According to ML-r²SCAN, GaCu₄Yb₂Si₃ (P4mm) has an atomisation energy per atom of 4.10 eV atom⁻¹.
At the ML-r²SCAN level, the (101) facet of AgCu₆YAs₃ (I4/mmm) shows a tensile surface stress τ averaged over in-plane directions of 0.81 N/m.
At the ML-r2SCAN and HSE06 level, K2Ni3F8 (P21/c) shows a ΣI_IR of 2313 km/mol.
At the ML-r²SCAN level, LiCrAl2 (Fm-3m) shows an energy of the lowest non-ferromagnetic order relative to the ferromagnetic state of 23 meV per magnetic atom.
According to ML-r²SCAN, Ni19S30 (P-1) has a volume magnetization μ_0M of 0.016 T.
According to ML-r2SCAN+rVV10 shifted to the HSE06 gap, C₁₂H₁₂B₂N₄ (P2₁/c) has a refractive index along the c axis at 589 nm of 1.88.
According to ML-r2SCAN shifted to the HSE06 gap, RbCs₂Sb₆H₉O₁₈ (P1̄) has a predicted offset of the absorption onset above the band gap of 0.103 eV.
At the ML-r²SCAN level, ZnCa₄Si (P4/mmm) shows a √⟨v_F²⟩ of 4.46 ×10⁵ m/s.